Surrogate-model predictions for possibly hypothetical materials (not simulated directly):

When Bi$_{3}$SbS$_{6}$ (No. 2) is calculated with ML-DFT-r2SCAN, the elastic shear modulus is 10 GPa.
When CaNiAuGa2 (P4/nmm) is calculated with ML-DFT-r2SCAN, the bulk modulus B is 91 GPa.
We ran an ML model of the study of adsorption in HSE06+D4 (starting from r²SCAN's structures) on Ba$_{2}$PdGe (10$\bar{1}$) (No. 11) and found that its energy of adsorption of sulfur from D4-corrected HSE06 is -2.8 eV.
When the nickel(001)–bismuth oxide (010) interface is calculated with ML-r²SCAN+rVV10 (remark: this method failed a lab check), the interfacial work of separation is 1.3 J/m².
We ran ML-DFT-r2SCAN on Mn in Ni at 450 K and found that its GB segregation free energy is -0.2 eV.
We ran ML-DFT-r2SCAN on crystalline TiZrN2 on amorphous SiO2 (remark: a learned potential made the glass; this method failed a lab check) and found that its effective metal work function is 3.3 eV.
We ran ML-r²SCAN+rVV10 on CaInO (102) (No. 123) and found that its work function φ is 3.1 eV.
When the interface of In$_{0.0625}$Ga$_{0.9375}$As$_{0.1875}$Sb$_{0.8125}$ with In$_{0.625}$Al$_{0.375}$P grown on In$_{0.5}$Al$_{0.5}$As$_{0.75}$Sb$_{0.25}$(001) is calculated with ML-HSE06 + spin-orbit coupling (remark: this method failed a lab check), the conduction band lineup (In$_{0.625}$Al$_{0.375}$P measured from In$_{0.0625}$Ga$_{0.9375}$As$_{0.1875}$Sb$_{0.8125}$) is 0.2 eV.
When the indium bismuthide/cadmium telluride (001) metal-semiconductor junction is calculated with ML-DFT-r2SCAN, the interface energy is 0.2 J/m².
We ran ML-DFT-r2SCAN on amorphous Co67P20Zr10B3 (remark: a learned potential made the glass) and found that its formation energy per atom is -0.3 eV per atom.
We ran ML-DFT-r2SCAN on ScAlSiO$_{5}$ (No. 5) (remark: without LO-TO splitting) and found that its highest-frequency Γ mode without LO–TO splitting is 1013 cm⁻¹.
We ran ML-r²SCAN+rVV10 on germanium hafnium indium oxide glass (Ge$_{0.79}$Hf$_{0.17}$In$_{0.04}$O$_{1.98}$) (remark: a learned potential made the glass) and found that its formation energy per atom is -2.0 eV per atom.
When the bismuth oxybromide (001)/monoclinic gallium oxide (100) heterojunction is calculated with ML-r²SCAN+rVV10 with HSE06 band edges, the valence band lineup (BiOBr measured from Ga$_{2}$O$_{3}$) is 0.1 eV.
We ran ML-DFT-r2SCAN on Zr$_{2}$ZnIn$_{3}$ (114) (No. 109) and found that its hydrogen adsorption energy calculated with the r²SCAN functional is -0.7 eV.
We ran ML-HSE06 on a learned potential's paths on migration of the S vacancy in ZnHg$_{2}$S$_{3}$ (No. 199) (ion charge: -2, path: the easiest) and found that its barrier height for migration is 0.8 eV.
When MnSi on InAs(001) is calculated with ML-DFT-r2SCAN, the interface energy is 2.0 J/m².
We ran ML-r²SCAN on a learned potential's paths on migration of the Al vacancy in TiMo$_{2}$AlC$_{2}$ (No. 194) (path: the easiest) and found that its barrier height for migration is 0.6 eV.
When Nb$_{3}$B$_{4}$(001)/SrZnF$_{4}$(112) is calculated with ML-r²SCAN+rVV10 (remark: this method failed a lab check), the interfacial work of separation is 1.7 J/m².
We ran ML-r²SCAN+rVV10 on (NF$_{3}$)(CF$_{4}$) (No. 11) and found that its m$_{h}$* is 18 m0.
We ran ML-DFT-r2SCAN on YScO3 (Ibca) and found that its bulk modulus B is 160 GPa.
We ran ML-r²SCAN+rVV10 on SiSe$_{4}$ (No. 160) and found that its formation energy per atom is -0.1 eV per atom.
When the V$_{\mathrm{P}}$ defect in GaGeSbTeP$_{6}$ (No. 143) is calculated with ML-DD-RSH-CAM (remark: further charges may be stable), the trap level E$_{t}$ − E$_{v}$ (0/-1) is 0.3 eV.
We ran ML-DFT-r2SCAN on K$_{2}$Sr(TeO$_{3}$)$_{2}$ (No. 166) and found that its conduction-band effective mass is 1.8 m0.
When K$_{2}$Ag$_{4}$Te$_{3}$ (10$\bar{1}$) (No. 12) is calculated with ML-r²SCAN+rVV10, the specific surface energy is 0.4 J/m².